Output of a DFT surrogate:

When NaMnS2 (R-3m) is calculated with ML-r2SCAN+rVV10, the shear modulus G is 32.9 GPa. When La3Ir on Al2O3, with 4.5 O/nm² at the interface is calculated with ML-r2SCAN (remark: a learned potential made the glass), the W_sep (unrelaxed) is 2.87 J/m2. When Ga2Al2SiSb2Te (C2) is calculated with ML-r2SCAN+rVV10 (remark: without LO-TO splitting), the highest optical phonon frequency at Γ is 416 cm^-1. When amorphous B0.71Mg0.25Hf0.04O1.4 is calculated with ML-r2SCAN+rVV10 (remark: a learned potential made the glass), the ρ is 2.64 g/cm³. When Tl(0001) on TiSi2(111) (C49 structure) is calculated with ML-r2SCAN+rVV10 (remark: this method failed a lab check), the work of separation is 1.04 J/m2. When amorphous silicon lanthanum aluminum oxynitride (Si0.75La0.14Al0.11O1.364N0.341) is calculated with ML-r2SCAN (remark: a learned potential made the glass), the per-atom formation energy is -2.63 eV/atom. When CsICl2(01-12) (R-3m) grown on BaSnO3(110) (Pm-3m) is calculated with ML-r2SCAN+rVV10 with HSE06 band edges, the VBO (CsICl2 − BaSnO3) is 0.72 eV. We ran ML-r2SCAN+U on Cu3TaO4 (I23) and found that its ΔE_f is -1.56 eV/atom. When crystalline Ru3Ti on HfO2, with 2 O/nm² at the interface is calculated with ML-r2SCAN (remark: a learned potential made the glass; this method failed a lab check), the eWF is 4.34 eV. We ran ML-r2SCAN on hexagonal Pb3Ti6ScNaO20(10-10) (#194) and found that its IP is 6.88 eV. We ran ML-r2SCAN on NbV on Al2O3 (remark: a learned potential made the glass; this method failed a lab check) and found that its eWF is 3.81 eV. We ran ML-r2SCAN+rVV10 on hexagonal AgMgAs (#187) and found that its shear modulus G is 22.6 GPa. We ran ML-HSE06 on monoclinic MgCaBaSi2O7 (#4) and found that its ε_∞ is 2.70. We ran ML-r2SCAN+rVV10 on BaMg2S3 (P-62m) and found that its m_e* is 0.50 mₑ. We ran ML-r2SCAN on tetragonal IrFe2Cr (#139) and found that its intraband plasma frequency is 4.89 eV. When orthorhombic La2Ag3Ge3Ir4Au4 (#62) is calculated with ML-r2SCAN, the ΔE_f is -0.44 eV/atom. We ran ML-r2SCAN on amorphous Ti0.59Ge0.3W0.11O2.11 (remark: a learned potential made the glass) and found that its zero-frequency dielectric constant is 15.8. When the (130) surface of RaPdS2 (Cmcm) is calculated with ML-r2SCAN+rVV10, the E_surf is 0.62 J/m2. We ran an ML model of a dielectric-dependent hybrid + spin-orbit coupling on the β-Al0.25In0.5Ga1.25O3–β-AlInxGa1−xO3 (x = 0.5) heterointerface, pseudomorphic on β-In0.25Ga1.75O3(−201) (remark: this method failed a lab check) and found that its CBO (β-AlIn0.5Ga0.5O3 − β-Al0.25In0.5Ga1.25O3) is 0.33 eV. We ran ML-HSE06 + spin-orbit coupling on In0.4375Ga0.5625As/In0.75Al0.25As0.375P0.625 on InP(001) (remark: this method failed a lab check) and found that its CBO (In0.75Al0.25As0.375P0.625 − In0.4375Ga0.5625As) is 0.44 eV. We ran ML-r2SCAN with HSE06 band edges on Zr on the Sc site in orthorhombic Mo3Sc2O12 (#60) (remark: further charges may be stable) and found that its transition level ε(0/1+) measured from the VBM is 4.21 eV. When HgAl2S4 (P-42c) is calculated with ML-r2SCAN+rVV10, the bulk modulus K is 46.3 GPa. When GaAs0.4375P0.5625/Al0.9375Ga0.0625As on GaAs(001) is calculated with ML-HSE06 + spin-orbit coupling (remark: this method failed a lab check), the CBO (Al0.9375Ga0.0625As − GaAs0.4375P0.5625) is -0.13 eV. When monoclinic CaKSb (#12) is calculated with ML-r2SCAN+rVV10, the m_e* is 0.63 mₑ.